Estimates for ideal, clean interfaces

Task: estimate the ML-predicted r²SCAN+rVV10 result for P63/mmc Tm(10-10) on Fd-3m MgAl2O4(100) (remark: this method failed a lab check: work of separation).
Answer: interface separation energy 3.11 J/m2

Task: estimate the ML-predicted r²SCAN+rVV10 result for I4/mmm Pa(101) on 6H SiC(0001)B (remark: this method failed a lab check: work of separation).
Answer: interface separation energy 4.86 J/m2

Task: estimate the ML-predicted r²SCAN+rVV10 result for P4/mmm MnPt(110) on I4/mcm W2B(211).
Answer: interface separation energy 4.29 J/m2

Task: estimate the ML-predicted r²SCAN+rVV10 result for VB (010) on top of PrPt₂ (110).
Answer: interface separation energy 3.99 J/m2

Q: What does ML-predicted r²SCAN+rVV10 give for NdMg₂ (111) on top of ErMg (111)?
A: The interface separation energy is 2.01 J/m2.

Q: What does ML-predicted r²SCAN+rVV10 give for HoHg (110) on top of TiSi (001)?
A: The interface separation energy is 2.32 J/m2.

Task: estimate the ML-predicted r²SCAN+rVV10 result for SrCu₂O₂ (100) on top of AlGa₃N₄ (010) [wurtzite (11-20)].
Answer: interface separation energy 2.09 J/m2

Task: estimate the ML-predicted r²SCAN+rVV10 result for NbSi₂ (101̄1) on top of Au (111).
Answer: interface separation energy 2.74 J/m2

Task: estimate the ML-predicted r²SCAN+rVV10 result for Cu₃Au (111) on top of cubic perovskite-structured SrMoO₃ (110) (remark: this method has passed no lab check, and failed one on pairs that react).
Answer: work of interfacial separation per unit area 1.42 J/m2

Q: What does ML-predicted r²SCAN+rVV10 give for AlF₃ (011̄2) on top of MgV₂O₆ (001)?
A: The interface separation energy is 0.62 J/m2.

Task: estimate the ML-predicted r²SCAN+rVV10 result for Pm-3m NdCd(110) on P63/mmc Ti(10-11).
Answer: interface separation energy 2.8 J/m2

Task: estimate the ML-predicted r²SCAN+rVV10 result for Al (001) on top of rock salt-structured TiC (001) (remark: this method has passed no lab check, and failed one on pairs that react).
Answer: work of interfacial separation per unit area 1.97 J/m2

Q: What does ML-predicted r²SCAN+rVV10 give for Pbam Y4C5(010) on Im-3m V(110)?
A: The interface separation energy is 4.24 J/m2.

Q: What does ML-predicted r²SCAN+rVV10 give for SrTl (110) on top of PdSi (101)?
A: The interface separation energy is 1.95 J/m2.

Task: estimate the ML-predicted r²SCAN+rVV10 result for LuS (100) on top of SrTiO₃ (100) (remark: this method failed a lab check: work of separation).
Answer: interface separation energy 2.66 J/m2

Q: What does ML-predicted r²SCAN+rVV10 give for I-42d CuAlTe2(110) on P-3m1 BaMg2P2(0001)?
A: The interface separation energy is 0.63 J/m2.